Machine-learning estimates, not calculations

Calculations on Fm-3m Ca(111) on Fd-3m LiGa(111) with ML-predicted r2SCAN+rVV10 yield a W_sep of 1.1 J/m². With ML-predicted r2SCAN+rVV10, we obtain for Pnnm InS(100) on F-43m CdS(110) a W_sep of 0.6 J/m². Calculations on Pt3Sn(111) on TaN(110) (rock salt structure) with ML-predicted r2SCAN+rVV10 (remark: this method has passed no lab check, and failed one on pairs that react) yield a W_sep of 3.6 J/m². Calculations on Pm-3m LuPd(100) on I4/mmm TiGa3(001) with ML-predicted r2SCAN+rVV10 yield a W_sep of 2.9 J/m². With ML-predicted r2SCAN+rVV10, we obtain for a Co(0001) coating on LiF(110) (remark: this method failed a lab check: a work of adhesion's change between two substrates) a W_sep of 0.6 J/m². With ML-predicted r2SCAN+rVV10, we obtain for Fm-3m NaCl(100) on Fdd2 PdF4(010) a W_sep of 0.6 J/m². Calculations on Fm-3m LaH2(111) on Pnma BaCu2Se2(101) with ML-predicted r2SCAN+rVV10 (remark: this method failed a lab check: work of separation) yield a W_sep of 1.4 J/m². With ML-predicted r2SCAN+rVV10, we obtain for Fm-3m TiN(100) on P63/mmc PdTe(0001) a W_sep of 1.6 J/m². With ML-predicted r2SCAN+rVV10, we obtain for P-6m2 WN(10-10) on Ibam Ba2ZnBi2(010) (remark: this method failed a lab check: work of separation) a W_sep of 0.9 J/m². With ML-predicted r2SCAN+rVV10, we obtain for Pm-3m TiIr3(110) on Pm-3n Nb3Sn(110) a W_sep of 6 J/m². Calculations on Pm-3n Nb3Au(110) on I4/mmm TiGa3(112) with ML-predicted r2SCAN+rVV10 yield a W_sep of 3.6 J/m². Calculations on Pnma Bi2S3(100) on Fm-3m Mg2Ge(110) with ML-predicted r2SCAN+rVV10 yield a W_sep of 0.8 J/m².